Calculated results with some random noise added

When C on N's site next to Ti on Al's site in wurtzite AlN [P63mc] is calculated with approximate HSE06, the pair binding energy (C(N)^-1 + Ti(Al)^+1 → (C(N)-Ti(Al))^0, positive if bound) is 1.48 eV.
When a complex of hafnium-site lanthanum and hafnium-site niobium in baddeleyite-type HfO2 is calculated with approximate HSE06, the (+1/0) charge transition level below the CBM is 5.4 eV.
We ran approximate HSE06 on Sn on Si's site next to a vacancy of Si in α-quartz SiO2 [P3221] (remark: Sn_Si–v_Si(-2) can rearrange into a lower defect; Sn_Si–v_Si(-2) may not be converged; Sn_Si–v_Si can rearrange into a lower defect; the host may rearrange around v_Si(-2)) and found that its pair binding energy (Sn(Si)^0 + V(Si)^-2 → (Sn(Si)-V(Si))^-2, positive if bound) is 2.06 eV.
When a complex of a single vacancy and a lithium interstitial defect in Si is calculated with approximate HSE06 (remark: the atom fills the vacancy), the (+1/0) charge transition level above the VBM is -0.26 eV.
We ran approximate HSE06 on Fe on Ga's site next to interstitial H in wurtzite GaN [P63mc] and found that its pair binding energy (Fe(Ga)^0 + H(i)^+1 → (Fe(Ga)-H(i))^+1, positive if bound) is 0.05 eV.
When a complex of zirconium-site lanthanum and zirconium-site yttrium in monoclinic ZrHfO4 [Pc, #7] (ordered mixed crystal) is calculated with approximate HSE06 (remark: the host may rearrange around La_Zr–Y_Zr(+1); the host may rearrange around La_Zr(+1)), the pair binding energy (La(Zr)^+1 + Y(Zr)^0 → (La(Zr)-Y(Zr))^+1, positive if bound) is 0.6 eV.
We ran approximate HSE06 on a complex of boron at a substitutional site and bismuth at a substitutional site in Ge and found that its pair binding energy (B(Ge)^-1 + Bi(Ge)^+1 → (B(Ge)-Bi(Ge))^0, positive if bound) is 0.1 eV.
When an oxygen–zirconium divacancy in monoclinic ZrO2 is calculated with approximate HSE06 (remark: v_Zr can rearrange into a lower defect), the pair binding energy (EF at midgap, positive if bound) is 2.78 eV.